Estimates, from a fitted model

compound | ML-estimated melting point [K]
La<sub>0.99</sub>Nd<sub>0.01</sub> [Im-3m, No. 229] = 1200
erbium oxyfluoride = 2400
TeBr<sub>3</sub> = 440
CoSbAu<sub>2</sub> = 990
Ho<sub>21</sub>K<sub>6</sub>S<sub>34</sub>Cl = 1900
Cd<sub>2</sub>LiSe<sub>4</sub>In = 1200
Ca<sub>0.58</sub>Sr<sub>0.42</sub>F<sub>2</sub> = 1500
Cs2Eu2Br2O9 = 1000
PrCs<sub>3</sub>Br<sub>6</sub> = 1000
Zn2S4Ge = 1300
SbSeCl = 660
CaPO3 = 1500
Gd<sub>4</sub>H<sub>4</sub>Rh = 1200
LaK<sub>3</sub>I<sub>6</sub> = 830
NbNS = 1800
BaGe4 = 970
Zr<sub>3</sub>Ba<sub>3</sub>AsF<sub>23</sub> = 950
C<sub>6</sub>Br<sub>6</sub> = 570
LiSb [P2<sub>1</sub>/c, No. 14] = 810
HfGeS3 = 1300
K<sub>2</sub>HSCl = 650
ZnSiSb<sub>2</sub> = 940
TbCs<sub>3</sub>I<sub>6</sub> = 990
PrO<sub>12</sub> = 460
PtPb<sub>2</sub> = 910
Ni<sub>3</sub>Fe<sub>10</sub>Al = 1500
PbCsSeN = 820
Bi<sub>2</sub>Hf = 1300
Ir<sub>3</sub>Bi<sub>14</sub> = 740
CuY<sub>3</sub> = 1100
Y<sub>9</sub>Ru<sub>8</sub>Sm<sub>26</sub> = 1100
PbTl<sub>2</sub>Na<sub>10</sub>O<sub>10</sub> = 1100